Estimates, from a fitted model

# ML-estimated elastic constant c11 [GPa]; ML-estimated volume per atom V₀ [Å³]
PbNi0.43Nb0.57O3: 182 12.93
LaOs2Sb2: 208 21.4
AuNi6: 243 11.77
Mg2Sn0.33Si0.67: 108 22.7
SrSmFeO4: 228 13.30
Zn0.422Ga0.413S0.95Te0.05: 97 20.9
Ta5N2: 473 13.71
TmCu4Rh: 199 14.35
Ni54Mn23Ga23: 151 12.43
GdOs2Mo20: 395 15.99
Al0.6Mg0.2Co6.32W0.88: 271 11.69
Lu2Se3: 94 27.0
Pd0.7Ar0.3: 157 16.42
Al3Ga3FeF21: 96 11.59
DyRu2Ni2C: 298 13.38
Mn2.43Fe0.47Ca0.12Al1.881Si0.099Ge3O12: 280 10.43
Al0.5Pt3.5: 327 14.75
P0.08Tc0.92: 448 14.10
Mo3Sb5.07Se1.93: 181 21.4
GaO: 140 14.67
TaInS4: 78 21.7
F2: 6.3 15.15
InO: 113 17.51
Sc2ZnTe3Se: 72 27.5